compound; space group; functional; hole effective mass mp* [m0]
RbSrMnBr5; Pca21; ML-r2SCAN+U+rVV10; 8.1
Al2 Cs3 Ge3 O22 P4 Pr1; P1, No. 1; ML-r²SCAN; 13.8
I1 Ir1 O1; P21/m, No. 11; ML-r2SCAN+rVV10; 0.66
Sb2 Sn1 Sr5; Pnma, No. 62; ML-r2SCAN+rVV10; 0.82
NaK(NO2)2; Fdd2; ML-r²SCAN; 10.4
LiInPb2Cl6; P1; ML-r2SCAN+rVV10; 1.48
Ba1 Ge7 O24 Tm6; P21/m, No. 11; ML-r²SCAN; 10.5
Ca1 Mg3 O5 V1; R3m, No. 160; ML-r2SCAN+U; 9.8
Fr1 Ga1 H4; Pnma, No. 62; ML-r²SCAN; 3.13
I4 K1 Na2 Tl1; P2/m, No. 10; ML-r2SCAN+rVV10; 1.31
Fe1 O6 Sc2 Y1; P21, No. 4; ML-r2SCAN+U; 6.9
C2 K1 O6 Rb3; P-3m1, No. 164; ML-r²SCAN; 4.7